Neural-network predictions for real and hypothetical materials (not calculations)

Task: estimate the ML-r2SCAN with HSE06 band edges result for C on As's site in CuGa3As2Se2 (P-4m2) (in the growth that favours it most) (remark: further charges may be stable).
Answer: defect formation energy with E_F halfway between the VBM and CBM 1.69 eV